Estimates, from a fitted model

Columns: ML-estimated thermal expansion coefficient [ppm/K]; ML-estimated highest phonon frequency [cm⁻¹]
Zr$_{0.9}$Cr$_{2.1}$ is 8.5 321
Pb$_3$Cr$_2$(SeO$_4$)$_3$ is 15.3 821
Sb6Br7 is 31.2 191
TiH2Au2 is 15.2 1004
YAgC$_{1.5}$Si$_{0.5}$O$_6$ is 13.2 1575
BiSbSeO$_6$ is 12.5 828
Be0.51Cu0.49O (space group P63mc) is 7.4 860
In$_4$Ti$_3$O$_{12}$ is 10.0 778
CdCl is 39.7 232
Sr$_4$PrLa$_3$O$_{10}$ is 11.8 594
Ba$_3$O$_4$ is 16.0 571
Zn$_{14}$Ge$_5$O$_{24}$ is 2.3 813
Be2Si0.99Ge0.01O4 is 5.3 1130
K$_2$Sr$_5$W$_3$O$_{15}$ is 12.9 897
LiV$_2$CrSi$_2$O$_{11}$ is 7.5 1117
AgP$_4$ is 9.1 523